{"formula": "cubic HfPdSn(110) deposited on tetragonal V₃B₂(100), lattice match 2", "xc": "ML-r2SCAN+rVV10", "remark": "this method failed a lab check", "W_sep [J/m2]": 4.0}